Surrogate-model predictions for materials that may not exist (not simulated directly)

Q: What does ML-HSE06+SOC give for In0.1875Ga0.8125As/Al0.125Ga0.875As0.9375Sb0.0625 on AlP(001) (remark: this method failed a lab check)?
A: The VBO (In0.1875Ga0.8125As relative to Al0.125Ga0.875As0.9375Sb0.0625) is 0.03 eV.

Task: estimate the ML-r2SCAN result for ScTiO (Imma).
Answer: enthalpy of formation -2.04 eV per atom